ML estimates for known or invented materials (not first-principles results):

Task: estimate the ML-DFT (r2SCAN) result for MnIn2O4 (#64).
Answer: maximum polar-mode LO frequency ωLO 624 1/cm

Q: What does ML-r²SCAN and HSE06 give for Al3NbO6 (#2)?
A: The maximum polar-mode LO frequency ωLO is 906 1/cm.

Task: estimate the ML-DFT (r2SCAN) result for Ca3Mo2N6 (#44).
Answer: maximum polar-mode LO frequency ωLO 931 1/cm

Q: What does ML-DFT (r2SCAN) give for Ca2MgGe2O7 (P-421m)?
A: The maximum polar-mode LO frequency ωLO is 893 1/cm.

Task: estimate the ML-r²SCAN and r²SCAN+rVV10 result for Rb2LiLaCl6 (Fm-3m).
Answer: maximum polar-mode LO frequency ωLO 326 1/cm

Q: What does ML-DFT (r2SCAN) give for Ba4ZnCuO6 (#63)?
A: The maximum polar-mode LO frequency ωLO is 602 1/cm.

Q: What does ML-DFT (r2SCAN) give for La2MgO4 (C2/m)?
A: The maximum polar-mode LO frequency ωLO is 679 1/cm.

Task: estimate the ML-DFT (r2SCAN) result for SrScInO4 (#4).
Answer: maximum polar-mode LO frequency ωLO 703 1/cm

Task: estimate the ML-DFT (r2SCAN) result for Ga3YP4 (#121).
Answer: maximum polar-mode LO frequency ωLO 386 1/cm

Task: estimate the ML-DFT (r2SCAN) result for Th3Se4S2 (Fm-3m).
Answer: maximum polar-mode LO frequency ωLO 296 1/cm

Task: estimate the ML-DFT (r2SCAN) result for NaDyO2 (#14).
Answer: maximum polar-mode LO frequency ωLO 591 1/cm

Task: estimate the ML-r²SCAN and r²SCAN+rVV10 result for ZrInCu3GeS6 (#19).
Answer: maximum polar-mode LO frequency ωLO 407 1/cm

Q: What does ML-DFT (r2SCAN) give for Sr6MgSn(BO3)6 (#148)?
A: The maximum polar-mode LO frequency ωLO is 1376 1/cm.

Task: estimate the ML-r²SCAN+U result for Zn4TiSn6 (#167).
Answer: maximum polar-mode LO frequency ωLO 241 1/cm

Q: What does ML-DFT (r2SCAN) give for Rb6SiAg6Sn2Te8S4 (#14)?
A: The maximum polar-mode LO frequency ωLO is 450 1/cm.

Q: What does ML-r²SCAN+rVV10 and HSE06 give for Mg9Mn3Se2S2O8 (#82)?
A: The maximum polar-mode LO frequency ωLO is 630 1/cm.

Task: estimate the ML-DFT (r2SCAN) result for Mg2Ta2O7 (Fd-3m).
Answer: maximum polar-mode LO frequency ωLO 850 1/cm

Task: estimate the ML-r²SCAN and r²SCAN+rVV10 result for In2Te2S (#44).
Answer: maximum polar-mode LO frequency ωLO 353 1/cm

Q: What does ML-r²SCAN and HSE06 give for Fr8Li3In4AgF24 (#15)?
A: The maximum polar-mode LO frequency ωLO is 534 1/cm.

Task: estimate the ML-DFT (r2SCAN) result for Er(OH)Se (C2/m).
Answer: maximum polar-mode LO frequency ωLO 3768 1/cm

Q: What does ML-DFT (r2SCAN) give for SrGa2Si2O8 (C2/c)?
A: The maximum polar-mode LO frequency ωLO is 1111 1/cm.

Q: What does ML-DFT (r2SCAN) give for Ca2TiO4 (#70)?
A: The maximum polar-mode LO frequency ωLO is 841 1/cm.

Task: estimate the ML-r²SCAN+U and HSE06 result for Mn2P2O7 (manganese(II) pyrophosphate) (#14).
Answer: maximum polar-mode LO frequency ωLO 1244 1/cm

Q: What does ML-DFT (r2SCAN) give for Si2Te2O5F6 (#2)?
A: The maximum polar-mode LO frequency ωLO is 1048 1/cm.

Task: estimate the ML-DFT (r2SCAN) result for Ti3MoN5 (#82).
Answer: maximum polar-mode LO frequency ωLO 724 1/cm

Q: What does ML-r²SCAN+U and HSE06 give for NaTa3Cr6Po3O26 (#1)?
A: The maximum polar-mode LO frequency ωLO is 875 1/cm.

Q: What does ML-DFT (r2SCAN) give for AgHg3GaS5 (#1)?
A: The maximum polar-mode LO frequency ωLO is 354 1/cm.

Task: estimate the ML-r²SCAN+U and HSE06 result for Li4MgV6O10F12 (#63).
Answer: maximum polar-mode LO frequency ωLO 1012 1/cm

Task: estimate the ML-DFT (r2SCAN) result for Li2GeN2 (#122).
Answer: maximum polar-mode LO frequency ωLO 800 1/cm

Q: What does ML-DFT (r2SCAN) give for Ba4CaGe5O15 (#123)?
A: The maximum polar-mode LO frequency ωLO is 784 1/cm.

Task: estimate the ML-r²SCAN+U and HSE06 result for Ba6InCr(BO3)6 (#71).
Answer: maximum polar-mode LO frequency ωLO 1409 1/cm

Task: estimate the ML-r²SCAN and r²SCAN+rVV10 result for ScPSe4 (#2).
Answer: maximum polar-mode LO frequency ωLO 484 1/cm